Surrogate-model predictions

Calculations on the ZrTe3(001) [P21/m]/Cr3Si(100) [Pm-3n] interface with estimated r2SCAN+rVV10 yield a work of interfacial separation of 1.69 J/m^2.

With estimated r2SCAN+rVV10, we obtain for Pmmn Cu3Al(100) on Pm-3m YZn(100) a work of interfacial separation of 2.75 J/m^2.

Calculations on the BaMoO3(110) [Pm-3m]/Ir(100) [Fm-3m] interface with estimated r2SCAN+rVV10 yield a work of interfacial separation of 2.33 J/m^2.

With estimated r2SCAN+rVV10, we obtain for Ce(111) on KCl(001) (rock salt structure) (remark: this method failed a lab check: a work of adhesion's change between two substrates) a work of separation (WoS) of 0.48 J/m^2.

Calculations on the Rb2HgO2(001) [I4/mmm]/Gd3BiO3(20-1) [C2/m] interface with estimated r2SCAN+rVV10 yield a work of interfacial separation of 1.25 J/m^2.

With estimated r2SCAN+rVV10, we obtain for the RuAl(100) [Pm-3m]/V5Si3(100) [I4/mcm] interface a work of interfacial separation of 6.04 J/m^2.

With estimated r2SCAN+rVV10, we obtain for Pnma NiSi(001) on R-3m BaTiF6(10-10) (remark: this method failed a lab check: work of separation) a work of interfacial separation of 0.43 J/m^2.

With estimated r2SCAN+rVV10, we obtain for Fd-3m PrPt2(110) on Pm-3m TmIn3(110) a work of interfacial separation of 2.84 J/m^2.

Calculations on P63/mmc Ti(10-10) on Pm-3m KTaO3(100) with estimated r2SCAN+rVV10 (remark: this method failed a lab check: work of separation) yield a work of interfacial separation of 1.04 J/m^2.

With estimated r2SCAN+rVV10, we obtain for R-3m BaSiF6(10-10) on I-43d Sc4C3(100) a work of interfacial separation of 1.07 J/m^2.

Calculations on the Sr(0001) [P63/mmc]/Sm2O2S(0001) [P-3m1] interface with estimated r2SCAN+rVV10 (remark: this method failed a lab check: work of separation) yield a work of interfacial separation of 1.17 J/m^2.

With estimated r2SCAN+rVV10, we obtain for Fd-3m Bi2Ir2O7(100) on Fm-3m KCl(100) (remark: this method failed a lab check: work of separation) a work of interfacial separation of 0.32 J/m^2.

With estimated r2SCAN+rVV10, we obtain for the LuPd(111) [Pm-3m]/TiTe2(0001) [P-3m1] interface a work of interfacial separation of 1.57 J/m^2.

With estimated r2SCAN+rVV10, we obtain for the Ta2C(0001) [P-3m1]/CoSi(100) [P213] interface a work of interfacial separation of 4.8 J/m^2.

Calculations on the HoTl(111) [Pm-3m]/LaMg2(111) [Fd-3m] interface with estimated r2SCAN+rVV10 yield a work of interfacial separation of 1.88 J/m^2.

With estimated r2SCAN+rVV10, we obtain for the PrPt2(111) [Fd-3m]/Hf2Si(001) [I4/mcm] interface a work of interfacial separation of 3.67 J/m^2.

Calculations on the Ru5Si3(110) [Pbam]/Co2AlSi2(11-20) [P-3m1] interface with estimated r2SCAN+rVV10 yield a work of interfacial separation of 3.91 J/m^2.

Calculations on the Co2AlSi2(0001) [P-3m1]/PtCoO2(01-12) [R-3m] interface with estimated r2SCAN+rVV10 yield a work of interfacial separation of 2.34 J/m^2.

Calculations on the CuGaSe2(110) [I-42d]/AgLaOS(001) [P4/nmm] interface with estimated r2SCAN+rVV10 yield a work of interfacial separation of 0.91 J/m^2.

Calculations on the TmN(100) [Fm-3m]/SnO2(100) [P42/mnm] interface with estimated r2SCAN+rVV10 yield a work of interfacial separation of 1.09 J/m^2.

Calculations on the Au(111)–Sr-terminated SrMoO3(001) interface with estimated r2SCAN+rVV10 (remark: this method has passed no lab check, and failed one on pairs that react) yield a work of separation (WoS) of 1.45 J/m^2.

With estimated r2SCAN+rVV10, we obtain for the Re(0001)–YAlO3(100) interface (remark: this method failed a lab check: a work of adhesion's change between two substrates) a work of separation (WoS) of 1.6 J/m^2.

With estimated r2SCAN+rVV10, we obtain for P6/mmm LaGa2(0001) on Cmcm V2B3(111) a work of interfacial separation of 2.74 J/m^2.

With estimated r2SCAN+rVV10, we obtain for Cmcm NbB(010) on Pn-3m SiC2N4(100) (remark: this method failed a lab check: work of separation) a work of interfacial separation of 2.45 J/m^2.